crystal; space group; system; method; result
tetragonal TiZnCu2Se4; I-42m, No. 121; 300 K; ML-r²SCAN; isotopically pure lattice thermal conductivity 4.1 W/(m K)
Rb8SmSb14S30; P1; at 300 K; ML-r²SCAN+rVV10; isotopically pure lattice thermal conductivity 0.44 W/(m K)
Ag4TiSe4; I-42m; -; ML-r²SCAN+rVV10; mean lattice thermal conductivity with one isotope of each element at 300 K by the Boltzmann equation in r2SCAN 0.42 W/(m K)
Na2SnGeP2; Pmn21; temperature: 300; ML-r²SCAN+rVV10; mean lattice thermal conductivity with one isotope of each element at 300 K by the Boltzmann equation in r2SCAN 2.36 W/(m K)
tetragonal Ra2HfO4; I-4, No. 82; -; ML-r²SCAN; mean lattice thermal conductivity with one isotope of each element at 300 K by the Boltzmann equation in r2SCAN 2.01 W/(m K)
tetragonal NbAgO3; P4mm, No. 99; 300 K; ML-r²SCAN+rVV10; isotopically pure lattice thermal conductivity 3.7 W/(m K)
cubic Ca3AsCl3; Pm-3m, No. 221; 300 K; ML-r²SCAN+rVV10; isotopically pure lattice thermal conductivity 4.3 W/(m K)
tetragonal MgCsAs; P4/nmm, No. 129; temperature: 300; ML-r²SCAN; mean lattice thermal conductivity with one isotope of each element at 300 K by the Boltzmann equation in r2SCAN 2.72 W/(m K)
orthorhombic antiperovskite Ba3GeO; -; -; ML-r²SCAN+rVV10; mean lattice thermal conductivity with one isotope of each element at 300 K by the Boltzmann equation in r2SCAN 1.18 W/(m K)
rhombohedral Lu6TeSe6S2; R-3m, No. 166; 300 K; ML-r²SCAN; isotopically pure lattice thermal conductivity 2.86 W/(m K)
tetragonal Bi3Na4Cs2Sb3; P-4, No. 81; temperature: 300; ML-r²SCAN; mean lattice thermal conductivity with one isotope of each element at 300 K by the Boltzmann equation in r2SCAN 0.34 W/(m K)
monoclinic PbPd3O8; P2_1/c, No. 14; temperature: 300; ML-r²SCAN; mean lattice thermal conductivity with one isotope of each element at 300 K by the Boltzmann equation in r2SCAN 17.2 W/(m K)
triclinic V24Al7YO72; P-1, No. 2; 300 K; ML-r²SCAN; isotopically pure lattice thermal conductivity 2.10 W/(m K)
tetragonal Zn2CdBeO4; I-42m, No. 121; 300 K; ML-r²SCAN; isotopically pure lattice thermal conductivity 14.0 W/(m K)
Lu2O2(CN2); P-3m1; -; ML-r²SCAN; mean lattice thermal conductivity with one isotope of each element at 300 K by the Boltzmann equation in r2SCAN 8.6 W/(m K)
sillenite-type Bi12GeO20; -; 300 K; ML-r²SCAN; isotopically pure lattice thermal conductivity 1.03 W/(m K)
monoclinic Zn2Si2Sb3P; C2, No. 5; -; ML-r²SCAN+rVV10; mean lattice thermal conductivity with one isotope of each element at 300 K by the Boltzmann equation in r2SCAN 17.2 W/(m K)
triclinic TaHf3CaTc2KO12; P1, No. 1; temperature: 300; ML-r²SCAN; mean lattice thermal conductivity with one isotope of each element at 300 K by the Boltzmann equation in r2SCAN 3.5 W/(m K)
monoclinic AgCaV2H2As3O12; C2/c, No. 15; 300 K; ML-r²SCAN+U; isotopically pure lattice thermal conductivity 1.69 W/(m K)
orthorhombic Be2SiO4; Pnnm, No. 58; -; ML-r²SCAN; mean lattice thermal conductivity with one isotope of each element at 300 K by the Boltzmann equation in r2SCAN 48 W/(m K)
triclinic C7H3AsF8N4S3; P-1, No. 2; -; ML-r²SCAN; mean lattice thermal conductivity with one isotope of each element at 300 K by the Boltzmann equation in r2SCAN 1.20 W/(m K)
Na2PdCl4; P4/mmm; at 300 K; ML-r²SCAN+rVV10; isotopically pure lattice thermal conductivity 1.35 W/(m K)
trigonal Ga2MgO4; P-3m1, No. 164; -; ML-r²SCAN+rVV10; mean lattice thermal conductivity with one isotope of each element at 300 K by the Boltzmann equation in r2SCAN 25.6 W/(m K)
monoclinic Ce2Na4B2S3O6; C2/m, No. 12; 300 K; ML-r²SCAN; isotopically pure lattice thermal conductivity 1.49 W/(m K)
triclinic TiMg2Cs4GeTe8; P-1, No. 2; -; ML-r²SCAN+rVV10; mean lattice thermal conductivity with one isotope of each element at 300 K by the Boltzmann equation in r2SCAN 0.264 W/(m K)
Cu2ZnSnS4; P-42c; at 300 K; ML-r²SCAN; isotopically pure lattice thermal conductivity 9.7 W/(m K)
SbSeBr; Pnma; at 300 K; ML-r²SCAN+rVV10; isotopically pure lattice thermal conductivity 1.16 W/(m K)
monoclinic C2H6ONCl; P2_1/m, No. 11; -; ML-r²SCAN; mean lattice thermal conductivity with one isotope of each element at 300 K by the Boltzmann equation in r2SCAN 1.71 W/(m K)
orthorhombic InRa4AsO8; Cmmm, No. 65; 300 K; ML-r²SCAN; isotopically pure lattice thermal conductivity 2.88 W/(m K)
orthorhombic Y2GdO5; Pbam, No. 55; 300 K; ML-r²SCAN+U; isotopically pure lattice thermal conductivity 5.2 W/(m K)
La3O4F; Cmcm; at 300 K; ML-r²SCAN; isotopically pure lattice thermal conductivity 4.3 W/(m K)
tetragonal AlInAg2Te4; I-4, No. 82; temperature: 300; ML-r²SCAN; mean lattice thermal conductivity with one isotope of each element at 300 K by the Boltzmann equation in r2SCAN 1.59 W/(m K)